Estimates, from a fitted model

For each compound: ML-estimated enthalpy of formation [eV/atom]; ML-estimated volume per atom [Å³]
CaLiP | -1.2, 19.46
As4ClH4N2O3Rb | -0.78, 15.93
silver hydrogen fluoride | -1.4, 12.54
Ti0.402Si0.268S2 | -1.0, 20.8
Ca2F2Mn8Ni5O22 | -2.0, 9.95
SrSO3 | -2.4, 14.30
indium telluride chloride | -0.8, 31.7
Cs2H2O5Se | -1.4, 18.36
Cl6K2NaSm | -2.4, 29.2
Cl4KTm | -2.5, 29.5
Ge5Te3 | -0.09, 25.6
CrErS3 | -1.6, 18.39
O2P | -2.2, 13.53
Ag2CuF4 | -1.4, 13.18
B17Sc2 (space group No. 166) | -0.34, 8.25
Ni2PtTi | -0.63, 12.68
SbZn2 | -0.04, 22.0
NaH2OCl | -1.5, 13.69
KMnS4 | -0.8, 24.7
gadolinium oxyorthosilicate | -3.7, 13.29
CdF8GaLi3 | -2.9, 11.03
CoTe | -0.20, 17.90
Pt3Tc2 | -0.15, 14.60
Ga3Mo | -0.19, 16.10
HfSeSn (space group No. 129) | -0.9, 21.2
BS3Y | -1.5, 19.41
Ni8Ti3 (space group No. 62) | -0.43, 11.81
Ce3MgOs6Pd3 | -0.32, 17.65
Cl6ErK2Na | -2.4, 28.2
BiS0.49Se0.51I | -0.38, 31.0
BrHgS2Sb | -0.41, 25.5
Ge0.05Ir2Si0.95 | -0.47, 13.53